1. yttrium scandate/BaZrxSn1−xO3 (x = 0.5) interface, pseudomorphic on PbZrO3(001): an ML model of a dielectric-dependent hybrid with spin–orbit coupling (remark: this method failed a lab check) valence-band offset (first layer minus the second layer) 0.57 eV
2. β-Ga2O3/β-Al0.75In0.5Ga0.75O3 interface, pseudomorphic on β-Al0.25In0.25Ga1.5O3(001): an ML model of a dielectric-dependent hybrid with spin–orbit coupling (remark: this method failed a lab check) valence-band offset (first layer minus the second layer) -0.05 eV